Machine-learning estimates, not calculations

At the ML-estimated r²SCAN+rVV10 level, the tetragonal BaSrTi2O6 (110) [perovskite (100)]/cubic Ar (100) interface shows a work of separation of 0.16 J/m².